intermetallic TcCr₈ (001) surface (Fmmm) by an ML model of the study of adsorption in HSE06+D4 (starting from r2SCAN's structures) => energy of adsorption of NH₃ from the D4-corrected HSE06 hybrid functional -1.25 eV
BeHCl (P6̄2m) by ML-DD-RSH-CAM with spin-orbit coupling => predicted E_gap 8.72 eV